Values estimated by a neural network for known or invented materials (not calculations):

Crystal	Symmetry	Theory	Work function Φ [eV]
Sr₃SnN (201)	Cmmm, #65	ML-r2SCAN	2.63